compound  symmetry  system  functional  remark  result
Al$_{3}$Os on Al$_{2}$O$_{3}$  -  -  ML-DFT-r2SCAN  a learned potential made the glass  unrelaxed W$_{sep}$ 1.8 J/m²
La$_{4}$N$_{2}$Te$_{3}$  C2/m, no. 12  -  ML-r2SCAN+rVV10  -  conduction-band effective mass 0.8 m₀
As$_{6}$O$_{24}$SrZr$_{4}$  R$\bar{3}$, no. 148  fluorine-for-oxygen substitution  ML-DFT-HSE06  further charges may be stable  charge-state transition level (0/-1) referenced to the VBM 3.6 eV
VPt3 on AlGaAs2(001)  -  -  ML-DFT-r2SCAN  -  interfacial energy 0.3 J/m²
Al2Te  P-3m1  -  ML-HSE06+D3  -  estimated band-gap energy 0.0 eV
AsMnPSn  I2$_{1}$2$_{1}$2$_{1}$, no. 24  -  ML-r2SCAN+rVV10  -  formation enthalpy -0.2 eV atom⁻¹
amorphous Si39Y36Ta25 oxide  -  -  ML-DFT-r2SCAN  a learned potential made the glass  E$_{form}$ -3.2 eV atom⁻¹
AsGe$_{2}$P$_{3}$Zn$_{2}$  C2, no. 5  -  ML-DFT-r2SCAN  -  average linear thermal expansion coefficient at 300 K 6 ppm/K